Surrogate-model predictions

A complex of Pt on a lattice site and an interstitial vanadium atom in c-silicon was studied in ML-estimated HSE06, where its pair binding energy (Pt_Si⁻¹ + vanadium_i⁰ ⇌ (Pt_Si–vanadium_i)⁻¹, energy released on pairing) equals 1.54 eV.